Surrogate-model predictions

With surrogate r2SCAN+rVV10, we obtain for a Ta(111)/Ir$_{2}$P(110) junction a work of separation W$_{sep}$ of 5.35 J/m2.
With surrogate r2SCAN+rVV10, we obtain for a LiPd(10-10)/BaPbO$_{3}$(001) junction (remark: this method failed a lab check: work of separation) a work of separation W$_{sep}$ of 2.42 J/m2.
With surrogate r2SCAN+rVV10, we obtain for a NbSi$_{2}$(10-11)/CoPt(100) junction a work of separation W$_{sep}$ of 4.52 J/m2.
Calculations on a VH$_{2}$(111)/Fe$_{2}$B(001) junction with surrogate r2SCAN+rVV10 yield a work of separation W$_{sep}$ of 4.06 J/m2.
With surrogate r2SCAN+rVV10, we obtain for P-6m2 NbN(10-10) on Immm Rb2PtS2(001) (remark: this method failed a lab check: work of separation) a work of separation W$_{sep}$ of 0.59 J/m2.
Calculations on an YFeO$_{3}$(001)/SrTiO$_{3}$(110) junction with surrogate r2SCAN+rVV10 yield a work of separation W$_{sep}$ of 3.06 J/m2.
Calculations on Pm-3m HfIr3(110) on Pnnm CaBr2(010) with surrogate r2SCAN+rVV10 (remark: this method failed a lab check: work of separation) yield a work of separation W$_{sep}$ of 0.84 J/m2.
Calculations on a BaMg$_{2}$P$_{2}$(10-11)/Ba$_{2}$SnO$_{4}$(001) junction with surrogate r2SCAN+rVV10 yield a work of separation W$_{sep}$ of 1.06 J/m2.
Calculations on Cmcm CrB(111) on P6/mmm YGa2(10-11) with surrogate r2SCAN+rVV10 yield a work of separation W$_{sep}$ of 2.76 J/m2.
Calculations on a MgRh$_{2}$O$_{4}$(110)/ScNiSb(110) junction with surrogate r2SCAN+rVV10 yield a work of separation W$_{sep}$ of 2.78 J/m2.
Calculations on a Pd$_{2}$Si(0001)/monoclinic MoO$_{2}$(100) junction with surrogate r2SCAN+rVV10 yield a work of separation W$_{sep}$ of 1.56 J/m2.
With surrogate r2SCAN+rVV10, we obtain for a Cr$_{3}$C$_{2}$(001)/Y$_{2}$BiO$_{2}$(001) junction a work of separation W$_{sep}$ of 2.74 J/m2.
Calculations on cubic Cs2PtCl6 (111) with a cubic Nb3Sn (111) overlayer with surrogate r2SCAN+rVV10 (remark: this method failed a lab check: work of separation) yield a work of separation W$_{sep}$ of 1.47 J/m2.
Calculations on an Al(111)/RbErS$_{2}$(10-14) junction with surrogate r2SCAN+rVV10 (remark: this method failed a lab check: work of separation) yield a work of separation W$_{sep}$ of 0.66 J/m2.
With surrogate r2SCAN+rVV10, we obtain for Cmcm CaAg(010) on C2/m CuAl(001) a work of separation W$_{sep}$ of 2.05 J/m2.
Calculations on a β-Co(111)/TiSe$_{2}$(0001) junction with surrogate r2SCAN+rVV10 yield a work of separation W$_{sep}$ of 1.36 J/m2.